Surrogate-model predictions

ML-r2SCAN+rVV10 gives Fm-3m Ag(110) on I-42m Cu2HgSiTe4(110) (remark: this method failed a lab check: work of separation) a work of separation of 1.24 J/m^2.
ML-r2SCAN+rVV10 gives the Ba2CaWO6(110)/CsCl(100) interface a work of separation of 0.49 J/m^2.
ML-r2SCAN+rVV10 predicts that the YGe3(010)/Ti3AlN(110) interface has a work of separation of 4.08 J/m^2.
ML-r2SCAN+rVV10 gives the Mg(10-11)/Tl(10-10) interface a work of separation of 1.1 J/m^2.
ML-r2SCAN+rVV10 predicts that Pm-3m TiRe(100) on R-3m SrCN2(01-12) (remark: this method failed a lab check: work of separation) has a work of separation of 1.36 J/m^2.
ML-r2SCAN+rVV10 gives the As2Te3(100)/LiRhO2(0001) interface a work of separation of 0.31 J/m^2.
ML-r2SCAN+rVV10 gives the Ni3C(11-23)/hexagonal Co(0001) interface a work of separation of 4.38 J/m^2.
ML-r2SCAN+rVV10 gives Au(001)/NbN(110) (rock salt structure) (remark: this method has passed no lab check, and failed one on pairs that react) a work of separation of 2.54 J/m^2.
ML-r2SCAN+rVV10 gives AgMg(110) on NaF(110) (rock salt structure) (remark: this method failed a lab check: a work of adhesion's change between two substrates) a work of separation of 0.75 J/m^2.
ML-r2SCAN+rVV10 predicts that Fd-3m ZrW2(111) on R-3m AgScO2(0001) (remark: this method failed a lab check: work of separation) has a work of separation of 4.14 J/m^2.
ML-r2SCAN+rVV10 gives I-42d CuInSe2(101) on Cmcm BaPdS2(110) a work of separation of 0.53 J/m^2.
ML-r2SCAN+rVV10 predicts that the Zr3AlN(001)/4H SiC(10-10) interface (remark: this method failed a lab check: work of separation) has a work of separation of 3.55 J/m^2.
ML-r2SCAN+rVV10 predicts that P-3m1 MgAl2C2(0001) on F-43m CdTe(111)B has a work of separation of 0.67 J/m^2.
ML-r2SCAN+rVV10 predicts that P42/mnm Ti2N(111) on P63/mmc Os(10-10) has a work of separation of 5.68 J/m^2.
ML-r2SCAN+rVV10 gives the Ni3Se2(10-11)/FeNi3(111) interface a work of separation of 2.45 J/m^2.
ML-r2SCAN+rVV10 predicts that the TiSi(110)/Li(110) interface has a work of separation of 1.87 J/m^2.